ML estimates for known or invented materials (not first-principles results).

Within ML-HSE06 + SOC, an AlAs0.4375Sb0.5625/GaAs0.6875Sb0.3125 heterostructure on a (001) InAs substrate (remark: this method failed a lab check) is found to have a conduction-band edge of GaAs0.6875Sb0.3125 above that of AlAs0.4375Sb0.5625 of -0.75 eV. an InAs/Al0.4375Ga0.5625As0.25Sb0.75 heterostructure on a (001) InAs substrate was studied in ML-HSE06 + SOC (remark: this method failed a lab check), where its conduction-band edge of Al0.4375Ga0.5625As0.25Sb0.75 above that of InAs equals 1.07 eV. an Al0.1875Ga0.8125As/Ge heterostructure on a (001) Si substrate was studied in ML-HSE06 + SOC (remark: this method failed a lab check), where its conduction-band edge of Ge above that of Al0.1875Ga0.8125As equals -0.01 eV. an In0.0625Al0.9375Sb/In0.625Al0.375As0.375Sb0.625 heterostructure on a (001) In0.375Al0.625As substrate was studied in ML-HSE06 + SOC (remark: this method failed a lab check), where its conduction-band edge of In0.625Al0.375As0.375Sb0.625 above that of In0.0625Al0.9375Sb equals -0.14 eV. Within ML-HSE06 + SOC, a Ge/GaAs0.9375P0.0625 heterostructure on a (001) GaAs substrate (remark: this method failed a lab check) is found to have a conduction-band edge of GaAs0.9375P0.0625 above that of Ge of 0.03 eV. a Zn0.25Cd0.75Se/Zn0.1875Cd0.8125Se heterostructure on a (110) InP substrate was studied in ML-HSE06 + SOC (remark: this method failed a lab check), where its conduction-band edge of Zn0.1875Cd0.8125Se above that of Zn0.25Cd0.75Se equals -0.03 eV. a MgS0.9375Se0.0625/In0.25Ga0.75As0.6875P0.3125 heterostructure on a (110) GaAs substrate was studied in ML-HSE06 + SOC (remark: this method failed a lab check), where its conduction-band edge of In0.25Ga0.75As0.6875P0.3125 above that of MgS0.9375Se0.0625 equals -0.59 eV. Within ML-HSE06 + SOC, an InAs/In0.0625Al0.8125Ga0.125As0.1875Sb0.8125 heterostructure on a (001) InAs substrate (remark: this method failed a lab check) is found to have a conduction-band edge of In0.0625Al0.8125Ga0.125As0.1875Sb0.8125 above that of InAs of 1.35 eV. an In0.0625Ga0.9375Sb/In0.125Al0.6875Ga0.1875Sb heterostructure on a (001) In0.125Al0.875Sb substrate was studied in ML-HSE06 + SOC (remark: this method failed a lab check), where its conduction-band edge of In0.125Al0.6875Ga0.1875Sb above that of In0.0625Ga0.9375Sb equals 0.68 eV. Within ML-HSE06 + SOC, a Zn0.875Cd0.125Se0.1875Te0.8125/GaAs heterostructure on a (001) InP substrate (remark: this method failed a lab check) is found to have a conduction-band edge of GaAs above that of Zn0.875Cd0.125Se0.1875Te0.8125 of -0.82 eV. Within ML-HSE06 + SOC, an InAs/In0.3125Ga0.6875Sb heterostructure on a (001) InP substrate (remark: this method failed a lab check) is found to have a conduction-band edge of In0.3125Ga0.6875Sb above that of InAs of 0.86 eV. Within ML-HSE06 + SOC, an In0.125Al0.875As0.375P0.625/In0.3125Ga0.6875P heterostructure on a (001) InP substrate (remark: this method failed a lab check) is found to have a conduction-band edge of In0.3125Ga0.6875P above that of In0.125Al0.875As0.375P0.625 of 0.07 eV. Within ML-HSE06 + SOC, a Hg0.5Cd0.5Te/InSb heterostructure on a (110) AlSb substrate (remark: this method failed a lab check) is found to have a conduction-band edge of InSb above that of Hg0.5Cd0.5Te of 0.21 eV. Si0.46875Ge0.5Sn0.03125/Si on Si(001) was studied in ML-HSE06 + SOC (remark: this method failed a lab check), where its conduction-band edge of Si above that of Si0.46875Ge0.5Sn0.03125 equals -0.17 eV. Within ML-HSE06 + SOC, an In0.1875Al0.125Ga0.6875As/AlAs0.75P0.25 heterostructure on a (001) GaAs substrate (remark: this method failed a lab check) is found to have a conduction-band edge of AlAs0.75P0.25 above that of In0.1875Al0.125Ga0.6875As of 0.04 eV. Within ML-HSE06 + SOC, In0.5625Ga0.4375As0.3125P0.6875/Zn0.125Mg0.875S on In0.75Al0.25P(110) (remark: this method failed a lab check) is found to have a conduction-band edge of Zn0.125Mg0.875S above that of In0.5625Ga0.4375As0.3125P0.6875 of 0.63 eV. Within ML-HSE06 + SOC, an In0.0625Ga0.9375P/Al0.1875Ga0.8125As heterostructure on a (110) In0.25Ga0.75As substrate (remark: this method failed a lab check) is found to have a conduction-band edge of Al0.1875Ga0.8125As above that of In0.0625Ga0.9375P of -0.04 eV. an In0.5Al0.125Ga0.375As/In0.25Al0.5625Ga0.1875As heterostructure on a (001) Ge substrate was studied in ML-HSE06 + SOC (remark: this method failed a lab check), where its conduction-band edge of In0.25Al0.5625Ga0.1875As above that of In0.5Al0.125Ga0.375As equals 0.54 eV. Within ML-HSE06 + SOC, Zn0.375Cd0.625Se/InAs0.0625P0.9375 on In0.625Al0.375As(001) (remark: this method failed a lab check) is found to have a conduction-band edge of InAs0.0625P0.9375 above that of Zn0.375Cd0.625Se of 0.07 eV. a MgSe/In0.75Ga0.25As0.875P0.125 heterostructure on a (001) In0.375Al0.625As substrate was studied in ML-HSE06 + SOC (remark: this method failed a lab check), where its conduction-band edge of In0.75Ga0.25As0.875P0.125 above that of MgSe equals -1.06 eV. Within ML-HSE06 + SOC, an In0.125Ga0.875As/In0.125Al0.5Ga0.375As0.25P0.75 heterostructure on a (001) GaAs substrate (remark: this method failed a lab check) is found to have a conduction-band edge of In0.125Al0.5Ga0.375As0.25P0.75 above that of In0.125Ga0.875As of 0.22 eV. In0.3125Ga0.6875As/InP on In0.3125Ga0.6875As(110) was studied in ML-HSE06 + SOC (remark: this method failed a lab check), where its conduction-band edge of InP above that of In0.3125Ga0.6875As equals 0.27 eV. Within ML-HSE06 + SOC, Al0.375Ga0.625N/In0.0625Al0.375Ga0.5625N on Al0.1875Ga0.8125N(10−10) (remark: this method failed a lab check) is found to have a conduction-band edge of In0.0625Al0.375Ga0.5625N above that of Al0.375Ga0.625N of -0.19 eV. Within ML-HSE06 + SOC, a Si0.25Ge0.75/Si0.5625Ge0.4375 heterostructure on a (001) Ge substrate (remark: this method failed a lab check) is found to have a conduction-band edge of Si0.5625Ge0.4375 above that of Si0.25Ge0.75 of -0.33 eV. Al0.1875Ga0.8125N/In0.125Al0.4375Ga0.4375N on In0.25Ga0.75N(0001) was studied in ML-HSE06 + SOC (remark: this method failed a lab check), where its conduction-band edge of In0.125Al0.4375Ga0.4375N above that of Al0.1875Ga0.8125N equals 0.00 eV. an Al0.6875Ga0.3125P/Al0.625Ga0.375As0.5P0.5 heterostructure on a (001) GaP substrate was studied in ML-HSE06 + SOC (remark: this method failed a lab check), where its conduction-band edge of Al0.625Ga0.375As0.5P0.5 above that of Al0.6875Ga0.3125P equals 0.07 eV. an In0.5Ga0.5As0.5625P0.4375/In0.6875Al0.3125P heterostructure on a (001) Si0.5Ge0.5 substrate was studied in ML-HSE06 + SOC (remark: this method failed a lab check), where its conduction-band edge of In0.6875Al0.3125P above that of In0.5Ga0.5As0.5625P0.4375 equals 0.32 eV. Within ML-HSE06 + SOC, a Si0.125Ge0.875/Si0.28125Ge0.71875 heterostructure on a (110) Si substrate (remark: this method failed a lab check) is found to have a conduction-band edge of Si0.28125Ge0.71875 above that of Si0.125Ge0.875 of -0.01 eV. Within ML-HSE06 + SOC, a Zn0.1875Mg0.8125S0.1875Se0.8125/Ge heterostructure on a (001) GaSb substrate (remark: this method failed a lab check) is found to have a conduction-band edge of Ge above that of Zn0.1875Mg0.8125S0.1875Se0.8125 of -0.86 eV. an In0.9375Ga0.0625As0.4375P0.5625/In0.9375Ga0.0625P heterostructure on a (001) InAs substrate was studied in ML-HSE06 + SOC (remark: this method failed a lab check), where its conduction-band edge of In0.9375Ga0.0625P above that of In0.9375Ga0.0625As0.4375P0.5625 equals 0.21 eV. Within ML-HSE06 + SOC, a Si0.40625Ge0.59375/In0.75Al0.25P heterostructure on a (001) GaAs substrate (remark: this method failed a lab check) is found to have a conduction-band edge of In0.75Al0.25P above that of Si0.40625Ge0.59375 of 0.33 eV. Within ML-HSE06 + SOC, an InAs0.1875P0.8125/Zn0.375Cd0.625S heterostructure on a (110) AlAs0.9375P0.0625 substrate (remark: this method failed a lab check) is found to have a conduction-band edge of Zn0.375Cd0.625S above that of InAs0.1875P0.8125 of -0.07 eV.